Estimates for ideal, clean interfaces

ML-estimated r2SCAN+rVV10 predicts that Ho2O3(110) (Ia-3) grown on In2O3(110) (Ia-3) has a work of separation of 2.96 J/m².
ML-estimated r2SCAN+rVV10 gives TaS2(0001) (P63/mmc) grown on CuCrO2(11-20) (R-3m) (remark: this method failed a lab check: work of separation) a work of separation of 0.86 J/m².